Cs₂SiSe₂S (C2/m) / ML-r2SCAN+rVV10 / electron effective mass: 1.29 mₑ
Mg2CdHg3Br9 (R3m) / ML-r2SCAN+rVV10 / electron effective mass: 1.06 mₑ
PdTl₂I₂Cl₂ (Pmm2) / ML-r2SCAN+rVV10 / electron effective mass: 0.69 mₑ
Ga₂ZnMgRbCl₇ (P3m1) / ML-r2SCAN+rVV10 / electron effective mass: 0.83 mₑ